Note: every value here is a machine-learned estimate of the named method's result; none was calculated or measured. Some random noise has been added.

In the case of the Bi/Si (111) heterointerface hosting an interstitial platinum atom (remark: an idealized interface), the best-site segregation energy (interface minus semiconductor interior) from ML-estimated r2SCAN is -1.2 eV.
The table lists the ML-estimated HSE06 interstitial-to-cluster binding energy for the dopant-decorated vacancy Be4V in Si (silicon) with an interstitial chromium atom attached (remark: all defects neutral) as about 2.3 eV.
The ML-estimated HSE06 number for the Eb (energy released on pairing) for neutral defects of the complex formed by a Pt-for-Si substitution and an As-for-Ge substitution (PtSi–AsGe) in zinc-blende Si₀.₅Ge₀.₅ (an ordered alloy) is 1.2 eV.
For the binding energy Eb (neutral pair from neutral constituents, positive means attraction) of a H–Bi defect pair (HO–BiZn) in ZnGaInO₄ (P2/m, no. 10, an ordered alloy), ML-estimated HSE06 yields 2.3 eV.
Modelling the defect in Ge made by adding the tungsten interstitial to a vacancy whose nearest neighbours include two C (remark: all defects neutral) with ML-estimated HSE06, one finds that the interstitial-to-cluster binding energy is 5.23 eV.
Within the ML-estimated r2SCAN approximation, the segregation energy (energy change on moving the dopant from inside the semiconductor to its most stable interface site) for Y2In on Si (111) with one bismuth atom in place of a host Si atom at the interface (remark: an idealized interface) takes the value -1.8 eV.
ML-estimated r2SCAN | an interface between WGe2 (MoSi2 type) and Ge (111) containing the P_Ge substitutional defect (remark: an idealized interface) | interfacial segregation energy (energy at the preferred interface site, taking the semiconductor interior as zero) | about -1.46 eV
With exchange and correlation described by ML-estimated HSE06, the association energy (positive means attraction) for neutral pair from neutral constituents for Ta on Ga's site next to Te on As's site in zinc-blende GaAs (F-43m) is 0.66 eV.
The ML-estimated r2SCAN best-site segregation energy for the amorphous Al2Si2O7/Ge (001) heterointerface hosting one tin atom in place of a host Ge atom (remark: an idealized interface; a learned potential made the glass) is -0.17 eV.
Note that the ML-estimated r2SCAN relaxed work of separation (cost per unit area of detaching the film, with the impurity on the more favourable face) for an overlayer of CuAu (101) on rutile-structured ZnF2 (110) with carbon impurities at 6.5e14 cm⁻² at the buried interface (remark: not checked against measurements) is 0.2 J m⁻².
We report the ML-estimated HSE06 Eb for neutral pair from neutral constituents (positive means attraction) for the zinc-nickel pair (Zn_i–Ni_Al) in AlAs (aluminum arsenide) as 1.57 eV.
Property: interface segregation energy (lowest-energy interface site minus semiconductor bulk site); system: substitutional bismuth on the Si site placed at the AuAl2 (fluorite type)-on-Si (001) interface (remark: an idealized interface); ML-estimated r2SCAN value: -2.0 eV.
When NiAl (110) bonded to rock salt-structured ZrC (001) with 7.5 oxygen atoms per square nanometre in between (remark: not checked against measurements) is treated with ML-estimated r2SCAN, the relaxed work of separation is 0.7 J m⁻².
